Learned estimates of DFT results for known or invented materials (not simulated directly)

| Compound | Space group | Method | Energy of the lowest plasmon mode [eV] |
|---|---|---|---|
| Al4NiIr8PtRh2 | P1 | ML-DFT-r2SCAN | 21.8 |
| NiTi6N4 | Cmcm | ML-DFT-r2SCAN | 13.7 |